Rough figures, taken from calculations and perturbed at random

compound & symmetry & system & method & remark & result \\
\hline
diamond cubic Si & Fd-3m & Al on Si's site next to Sn on Si's site & approximate HSE06 & Al_Si–Sn_Si(0) may not be converged & binding energy (positive if they attract) (Fermi level at the valence band's top) 0.09 eV \\
wurtzite gallium nitride & P6₃mc & cadmium-for-gallium substitution paired with interstitial beryllium & approximate HSE06 & - & binding energy (positive if they attract) (Cd_Ga(-1) + Be_i(+2) → Cd_Ga–Be_i(+1)) 1.49 eV \\
ZB gallium arsenide & - & boron-for-gallium substitution paired with a selenium-for-arsenic substitution & approximate HSE06 & at or just beyond a band edge in HSE06 & transition level below conduction band (+1/0) -0.31 eV \\
zinc-blende InP & F-43m & C on P's site next to a vacancy of In & approximate HSE06 & C_P–v_In(+3) can rearrange into a lower defect; C_P–v_In can rearrange into a lower defect; v_In(0) can rearrange into a lower defect; the host may rearrange around v_In(0); v_In can rearrange into a lower defect & binding energy (positive if they attract) (Fermi level at the valence band's top) 2.95 eV \\